{"formula": "IrAgZn2", "sg": "P4/mmm, #123", "xc": "ML-r2SCAN", "bulk modulus [GPa]": 162}
{"formula": "MgAl15Zn21SnRh", "sg": "P21/m, #11", "xc": "ML-r2SCAN", "bulk modulus [GPa]": 87}
{"formula": "PuGa3FeAsO4", "sg": "C2/m, #12", "xc": "ML-r2SCAN", "bulk modulus [GPa]": 91}
{"formula": "AlGeBi", "sg": "P1, #1", "xc": "ML-r2SCAN+rVV10", "bulk modulus [GPa]": 48.0}
{"formula": "AlSnBr4", "sg": "C2/m", "xc": "ML-r2SCAN", "bulk modulus [GPa]": 8.2}
{"formula": "Eu3Ga6Te4Se8", "sg": "P21/c, #14", "xc": "ML-r2SCAN", "bulk modulus [GPa]": 30.3}
{"formula": "MnCo3Mg4Ge4", "sg": "P-3m1, #164", "xc": "ML-r2SCAN", "bulk modulus [GPa]": 86}
{"formula": "Cu3Ag2Al8", "sg": "Cmmm, #65", "xc": "ML-r2SCAN", "bulk modulus [GPa]": 106}
{"formula": "ZrCo2GaAl4", "sg": "I4/mmm, #139", "xc": "ML-r2SCAN", "bulk modulus [GPa]": 137}
{"formula": "NdSnSbO6", "sg": "P312, #149", "xc": "ML-r2SCAN", "bulk modulus [GPa]": 148}
{"formula": "ScYFe6", "sg": "R3m", "xc": "ML-r2SCAN", "bulk modulus [GPa]": 113}
{"formula": "Y2PdAs2", "sg": "P63/mmc, #194", "xc": "ML-r2SCAN", "bulk modulus [GPa]": 96}
{"formula": "La3Hf2Th12Ga3Au3S5", "sg": "Cm, #8", "xc": "ML-r2SCAN+rVV10", "bulk modulus [GPa]": 87}
{"formula": "As2CoIrSe2", "sg": "P21, #4", "xc": "ML-r2SCAN+rVV10", "bulk modulus [GPa]": 152}
{"formula": "MnHfF6", "sg": "R-3, #148", "xc": "ML-r2SCAN+U", "bulk modulus [GPa]": 12.0}
{"formula": "DyMnP", "sg": "P63/mmc, #194", "xc": "ML-r2SCAN", "bulk modulus [GPa]": 90}